# ML estimates for known or invented materials

[ML-HSE06] ErSc4B3Se4O8 (P-6c2) (remark: 4f levels left out): predicted energy gap = 2.63 eV
[ML-r2SCAN+rVV10] Tl5CdIBr10Cl3 (I-4): hole effective mass mp* = 5.6 m_e
[ML-r²SCAN] AgGaSnS4 (Imma), temp. 300 K: κ_lat without phonon-isotope scattering = 2.13 W/(m K)
[ML-r2SCAN with HSE06 band edges] RbBi(SO4)2 (R-3), V_Bi center, growth conditions most conducive to defect formation (remark: further charges may be stable): formation energy (EF = Eg/2) = 1.05 eV
[ML-r2SCAN+rVV10] (10-14) SrSbO2 surface (R-3m): E_surf = 0.48 J/m^2
[ML-r²SCAN] Os (Im-3m), W at infinite dilution: heat of solution with respect to the pure elemental solute = -0.46 eV
[ML-r²SCAN] FrReF6 (R-3m) (remark: without LO-TO splitting): ω_max(Γ) = 676 cm^-1
[an ML model of the study of adsorption in HSE06 (starting from r2SCAN's structures)] ZnSnAs2 (I-42d), (110) surface: energy of hydrogen adsorption with the Heyd–Scuseria–Ernzerhof (HSE06) functional = -0.10 eV
[ML-r2SCAN+rVV10] (10-11) Nd2GaTe surface (R-3m): work function φ = 2.95 eV
[ML-LDA] (10-12) ZnScHf2O2 surface (P6_3/mmc): work function φ = 3.70 eV
[ML-r²SCAN] TiS contact to AlGaN2(0001): interface energy = -0.13 J/m^2
[ML-r²SCAN] RbBaSiO3(OH) (P2_1): G = 24.8 GPa